Machine-learning estimates, not calculations

At the ML-predicted HSE06 level, As on the O sublattice as a nearest neighbour of the Mg-on-Ge substitution in quartz-type GeO2 shows a complex binding energy, As_O(0) + Mg_Ge(-1) → As_O–Mg_Ge(-1) of 2.59 eV.